Surrogate-model predictions

surrogate HSE06 run on wurtzite GaN (P63mc), Nb on Ga's site next to interstitial Co (remark: shallow levels aren't counted) finished: depth of the +1/0 level below the CBM = 0.03 eV
ML-predicted r2SCAN run on SiC, substitutional Mn on the Si sublattice diffusing with a Si vacancy [-1], 4H finished: diffusion barrier = 4.08 eV
ML-predicted HSE06 run on monoclinic HfO2 (P21/c), first-neighbour pair formed by Cu at an interstitial site and Al substituting for Hf finished: binding energy for Al_Hf(-1) + Cu_i(-1) → Al_Hf–Cu_i(-2) = 0.47 eV
ML-estimated HSE06 run on monoclinic ZrO2, substitutional Ca on the Zr sublattice next to substitutional Mn on the Zr sublattice (remark: shallow levels aren't counted) finished: energy of the -2/-3 transition below the conduction band bottom = 2.82 eV
ML-HSE06 run on α-Al2O3 (R-3c), Ge_Al substitution paired with interstitial N finished: charge-neutral pair binding energy = 3.11 eV